Machine-learning estimates, not calculations

- wurtzite gallium(III) nitride, In on the Ga site next to a vanadium interstitial defect: estimated HSE06 binding energy (In_Ga^{0} + vanadium_i^{+3} -> (In_Ga-vanadium_i)^{+3}, energy cost of separating the pair) 0.08 eV
- monoclinic HfO2 (P21/c), Ti on the Hf sublattice adjacent to Mn substituting for Hf: ML-predicted HSE06 association energy for Mn_Hf(-2) + Ti_Hf(0) → Mn_Hf–Ti_Hf(-2) 0.25 eV